Surrogate-model predictions

[ML-estimated DFT-HSE06] wurtzite zinc oxide in No. 186, C–N complex (C_Zn–N_O): binding energy for neutral pair from neutral constituents (isolated defects minus complex) = 3.2 eV
[ML-DFT-HSE06] bixbyite indium oxide in No. 206, Be–vacancy complex (Be_In–V_O): binding energy for (Be_In–V_O)^1+ from Be_In^1- + V_O^2+ (isolated defects minus complex) = 1.74 eV
[ML-predicted DFT-HSE06] rock-salt magnesium oxide, Li–Cl complex (Li_Mg–Cl_i): binding energy for (Li_Mg–Cl_i)^1+ from Li_Mg^0 + Cl_i^1+ (isolated defects minus complex) = 1.14 eV
[surrogate DFT-HSE06] 2H-tungsten disulfide, Al–N complex (Al_W–N_S): binding energy for (Al_W–N_S)^3- from Al_W^2- + N_S^1- (isolated defects minus complex) = -0.75 eV
[surrogate DFT-HSE06] 4H-silicon carbide, In–C complex (In_C–C_i): binding energy for (In_C–C_i)^1+ from In_C^0 + C_i^1+ (isolated defects minus complex) = 2.18 eV
[estimated DFT-HSE06] ferroelectric orthorhombic hafnium oxide, Mg–O complex (Mg_Hf–O_i): binding energy for neutral pair from neutral constituents (isolated defects minus complex) = 1.59 eV
[ML-estimated DFT-HSE06] rutile tin dioxide, C–Ca complex (C_O–Ca_Sn): binding energy for neutral pair from neutral constituents (isolated defects minus complex) = 5.76 eV
[ML-estimated DFT-HSE06] zinc-blende ZnSe in F-43m, interstitial C next to interstitial N: binding energy for (C_i–N_i)^0 from C_i^0 + N_i^0 (isolated defects minus complex) = 1.81 eV
[estimated DFT-HSE06] c-silicon, Te–Na complex (Te_Si–Na_i): binding energy for (Te_Si–Na_i)^1+ from Te_Si^0 + Na_i^1+ (isolated defects minus complex) = 0.41 eV
[ML-predicted DFT-HSE06] alpha-quartz germanium dioxide in No. 152, Sn–W complex (Sn_Ge–W_Ge): binding energy for (Sn_Ge–W_Ge)^1+ from Sn_Ge^0 + W_Ge^1+ (isolated defects minus complex) = 0.11 eV
[estimated DFT-HSE06] sphalerite zinc telluride, Be–F complex (Be_Zn–F_Te): binding energy for Fermi level in the middle of the gap (isolated defects minus complex) = 0.18 eV
[estimated DFT-HSE06] alpha-quartz silica in No. 154, Ag–Zr complex (Ag_Si–Zr_Si): binding energy for (Ag_Si–Zr_Si)^2- from Ag_Si^2- + Zr_Si^0 (isolated defects minus complex) = 0.4 eV
[ML-estimated DFT-HSE06] zinc-blende boron nitride, W–F complex (W_B–F_i): binding energy for (W_B–F_i)^1- from W_B^0 + F_i^1- (isolated defects minus complex) = 1.29 eV
[ML-DFT-HSE06] 2H-aluminum nitride, Mg–Sc complex (Mg_Al–Sc_Al): binding energy for Fermi level in the middle of the gap (isolated defects minus complex) = 0 eV
[ML-estimated DFT-HSE06] bixbyite yttrium oxide, Ga–P complex (Ga_Y–P_O): binding energy for neutral pair from neutral constituents (isolated defects minus complex) = 1.46 eV
[ML-estimated DFT-HSE06] HfSiO4 in I41/amd, Be on Hf's site next to Be on Si's site: binding energy for (Be_Hf–Be_Si)^4- from Be_Hf^2- + Be_Si^2- (isolated defects minus complex) = -1.3 eV